{"compound": "amorphous Ge oxynitride with 49% N", "method": "ML-r²SCAN", "remark": "a learned potential made the glass", "ε(0)": 9.7}
{"compound": "amorphous Sb28Si6S66", "method": "ML-r²SCAN with HSE06's shift", "remark": "a learned potential made the glass; this method failed a lab check", "estimated Tauc band gap [eV]": 1.97}